ML-r2SCAN predicts that Na2TiRh2S6 (sodium titanium rhodium sulfide) in C2/m, monoclinic has a mh of 1.35 m_0.

ML-r2SCAN+U gives Mn2Fe3Ta(PO4)6 in R3 a mh of 4.8 m_0.

ML-r2SCAN+rVV10 predicts that Cs4Ag2SbP in I4mm, tetragonal has a mh of 1.68 m_0.

ML-r2SCAN+rVV10 gives KRbZr3Cu2Si6S20 in C2, monoclinic a mh of 4.5 m_0.

ML-r2SCAN gives InGeS3 in R-3, rhombohedral a mh of 1.17 m_0.

ML-r2SCAN gives Cs2Mo2O7 in Cmc21 a mh of 9.7 m_0.

ML-r2SCAN+rVV10 predicts that NaBaSbSe3 in C2/m has a mh of 1.29 m_0.

ML-r2SCAN+rVV10 gives CrPo5Pb6I5 in P-1 a mh of 0.49 m_0.

ML-r2SCAN gives Ag2Al2SeS3 in C2, monoclinic a mh of 1.58 m_0.

ML-r2SCAN predicts that MgSeO4 in P21/c has a mh of 4.0 m_0.

ML-r2SCAN+rVV10 gives Cs2GeAs2S6 in P-3m1, trigonal a mh of 1.24 m_0.

ML-r2SCAN+rVV10, averaged at 300 K gives Ba3Sc4Ge3P14 in P4/mbm an average hole effective mass of 0.82 m_0.

ML-r2SCAN+rVV10, without spin-orbit coupling, averaged at 300 K, over all directions gives SrCaNd4O8 in I-4 an average hole effective mass of 3.21 m_0.

ML-r2SCAN predicts that Y2C(NbO4)2(Nb2O7) in P21212, orthorhombic has a mh of 8.2 m_0.

ML-r2SCAN predicts that Rb6Co3Te6S8 in F23, cubic has a mh of 6.8 m_0.

ML-r2SCAN predicts that RaHfP2O8 in P-1 has a mh of 6.7 m_0.